Approximate values from a learned model for real and hypothetical materials (not simulated directly):

Formula & Symmetry & Method & Summed IR intensity ΣI_IR [km/mol] \\
\hline
RbLiO & Cmce & ML-r²SCAN & 1130 \\
Mo17TcS36 (molybdenum technetium sulfide) & No. 38 & ML-r²SCAN+rVV10 and r²SCAN & 1026 \\
BaSrGe$_{2}$Au$_{4}$S$_{8}$ & P$\bar{1}$ & ML-r²SCAN+rVV10 and r²SCAN & 3009 \\
BiCu$_{8}$Ga$_{7}$O$_{16}$ & C2/m & ML-r²SCAN & 13432 \\
Ga2SbAs & I-42d & ML-r²SCAN+rVV10 and r²SCAN & 596 \\
VCaO2(O2) & Cm & ML-r²SCAN & 4354 \\
LuF$_{3}$ & P6$_{3}$/m & ML-r²SCAN & 1082 \\
SrCaNiYO$_{5}$ & C2 & ML-r²SCAN+U and HSE06 & 6610 \\
Ra$_{3}$Ho$_{4}$O$_{9}$ & R3m & ML-r²SCAN & 12907 \\
Ba2Mg(AlO3)2 & P2/m & ML-r²SCAN & 7050 \\
Ta3Pd4Sb4 & I-42m & ML-r²SCAN & 1402 \\
Sc$_{4}$Te$_{3}$S$_{3}$ & R3m & ML-r²SCAN+rVV10 and r²SCAN & 6388 \\
Tl2TiSe3 & P-1 & ML-r²SCAN+rVV10 and r²SCAN & 1841 \\
BaBiAgO$_{3}$ & P2$_{1}$/m & ML-r²SCAN & 3820 \\
Zr2SeO7 & Pmn21 & ML-r²SCAN+rVV10 and r²SCAN & 9890 \\
Sc$_{2}$NiPtO$_{6}$ & P2$_{1}$/c & ML-r²SCAN+U and HSE06 & 7673 \\
Ca$_{6}$Sn$_{2}$AsF & Fm$\bar{3}$m & ML-r²SCAN & 4444 \\
Ba$_{3}$Ti$_{2}$O$_{7}$ & Pm & ML-r²SCAN & 16809 \\
CaLa$_{2}$HfP$_{6}$O$_{21}$ & C2 & ML-r²SCAN & 26254 \\
LiLaTe2 & R-3m & ML-r²SCAN+rVV10 and PBEsol & 1471 \\
BeB$_{2}$C$_{4}$ & Cm & ML-r²SCAN & 3743 \\
InSnVF6 & P1 & ML-r²SCAN+U+rVV10 and HSE06 & 3441 \\
Cs$_{2}$Hf$_{2}$Be$_{2}$SiAs$_{6}$ & I$\bar{4}$2d & ML-r²SCAN & 3225 \\
TbInF$_{4}$ & P4$_{2}$/mnm & ML-r²SCAN and HSE06 & 1947 \\
Cd$_{2}$Si$_{2}$AsP$_{3}$ & C2 & ML-r²SCAN & 2816 \\
Na$_{2}$GaSn$_{2}$B$_{3}$O$_{9}$ & Pnma & ML-r²SCAN & 12130 \\
Mg$_{2}$CdZn$_{2}$Te$_{5}$ & P1 & ML-r²SCAN+rVV10 and r²SCAN & 1724 \\
Sc$_{4}$Ti$_{3}$O$_{12}$ & P$\bar{1}$ & ML-r²SCAN & 27935 \\
weberite-type Na$_{2}$NiInF$_{7}$ & Pnma & ML-r²SCAN+U and HSE06 & 2025 \\
TeOI$_{4}$ & I4 & ML-r²SCAN+rVV10 and r²SCAN & 3332 \\
PKU-5 (Al4B6O15) & - & ML-r²SCAN & 22642 \\
BiMg$_{2}$RuO$_{6}$ & R3 & ML-r²SCAN & 12557 \\